Learned estimates of DFT results (not calculations):

crystal & space group & theory & imaginary part of the interband dielectric function at 0.75 eV \\
\hline
Sr$_{3}$SiNi$_{4}$Ge$_{4}$ & No. 1 & ML-r2SCAN & 37.6 \\
Mn$_{2}$CaN$_{2}$ & No. 139 & ML-r2SCAN & 11.0 \\
ZnIn8Ga12Sn3Rh & I4mm & ML-r2SCAN & 116 \\
Sr2Ca2Sc2Sb3O2 & I4/mmm & ML-r2SCAN+rVV10 & 4.84 \\
MoGaAl & No. 153 & ML-r2SCAN & 23.6 \\
Ca8As5Se & I-4 & ML-r2SCAN+rVV10 & 7.3 \\
TiRhAu & P1 & ML-r2SCAN & 37.5 \\
La$_{2}$CuAg & No. 11 & ML-r2SCAN & 60 \\
Ba16La3Hf3Al3Au10 & Pm & ML-r2SCAN & 33.5 \\
La$_{2}$Sc$_{15}$Ag$_{2}$ & No. 166 & ML-r2SCAN & 50.1 \\
CuSr$_{2}$Pd & No. 164 & ML-r2SCAN+rVV10 & 25.1 \\
Zr15Al3Cu8Sb4 & P4/m & ML-r2SCAN & 43.0 \\
Sn2ZrIr4As3 & P-4m2 & ML-r2SCAN & 23.6 \\
OsVCr & No. 74 & ML-r2SCAN & 54 \\
ScCoPd$_{4}$Ga & No. 123 & ML-r2SCAN & 35.6 \\
Ca$_{4}$Al$_{13}$Si$_{2}$IrAu$_{3}$ & No. 8 & ML-r2SCAN & 40.5 \\
SrCa$_{2}$La$_{2}$Ge$_{15}$ & No. 123 & ML-r2SCAN & 77 \\
BaPd$_{2}$Sb$_{2}$ & No. 129 & ML-r2SCAN & 38.1 \\
Ag$_{5}$S$_{4}$Ga & No. 123 & ML-r2SCAN & 1.95 \\
KYPt$_{4}$ & No. 191 & ML-r2SCAN & 23.4 \\
Zr$_{20}$Pd$_{3}$Ru$_{24}$Rh & No. 65 & ML-r2SCAN & 40.9 \\
Ag$_{4}$Sb$_{3}$Bi & No. 6 & ML-r2SCAN & 58 \\
Y2InZn & P21/m & ML-r2SCAN & 35.4 \\
ZrRhCuIn & F-43m & ML-r2SCAN & 26.3 \\